# Neural-network predictions for real and hypothetical materials (not first-principles results)

## non-crystalline 62HfO2–23ZrO2–15MgO (mol%)
ML-r²SCAN+rVV10 results
remark: a learned potential made the glass
material density: 7.91 g/cc

## CsBO2 (cesium metaborate) [R-3c, #167], O vacancy
ML-HSE06 results
remark: further charges may be stable
(+/0) charge transition level above the VBM: 2.86 eV

## Cs2NaNO4 [P21/m, #11]
ML-r2SCAN results
modulus of elasticity in shear: 12.6 GPa

## Cu5RuO4 [P-1], (001) surface
ML-r2SCAN results
E_surf: 0.53 J m-2

## BaPr2Ti3S10 [Cmcm]
ML-r2SCAN results
high-frequency relative permittivity: 9.9

## Tb2Zr2O5S2 [I4/mmm, #139], Zr vacancy, in the growth environment that most promotes this defect
ML-r²SCAN with HSE06 band edges results
remark: further charges may be stable
defect formation energy at mid-gap: 4.27 eV

## SrZrO3/KNbO3 on La0.5Bi0.5ScO3(001)
an ML model of a dielectric-dependent hybrid + SOC results
remark: this method failed a lab check
conduction band step from SrZrO3 to KNbO3: -2.52 eV

## OsSn4 [Ccce, #68]
ML-r2SCAN results
bulk modulus: 86 GPa